Estimates, from a fitted model

# ML-estimated band gap [electronvolts]; ML-estimated Debye temperature [K]; ML-estimated thermal conductivity [W/(m K)]; ML-estimated static dielectric constant
Ni0.9Fe0.1O (Fm-3m, no. 225) | 3.7, 580, 13.2, 12.5
CaMnI4O12 | 3.3, 260, 1.37, 9.8
ScMn0.97Se0.03V4O8 | 1.0, 520, 5.1, 13.5
Tl1.94ZnSn2S6Ag0.06 | 2.1, 180, 0.59, 18.5
Nd2Hf1.8Ti0.2O7 (Fd-3m, no. 227) | 4.3, 460, 1.65, 26.8
Hg5Cd8Rb2S14 | 1.8, 180, 0.85, 12.3
Ba0.604Gd0.387Ti0.98Ge0.03O2.97 | 3.3, 460, 1.89, 141
SnBi2S4 | 0.78, 200, 0.80, 103
Cs0.3Rb0.7CuBr3 | 1.7, 130, 0.494, 7.6
AlMg2AsN4 | 4.4, 730, 13.4, 9.1
Zn2K3Br7 | 5.1, 150, 0.62, 6.4
Se0.05Te0.95 | 0.36, 150, 1.30, 42.9
Tb4Ge(SeO)4 | 1.6, 290, 1.58, 16.3
LiTm0.2B0.8O2 | 6.6, 560, 2.81, 8.1
SrPdI4O12 (P1, no. 1) | 1.9, 220, 1.27, 8.4
ordered Mg0.25Cd0.75S (P6_3mc, no. 186) | 3.0, 230, 5.4, 8.1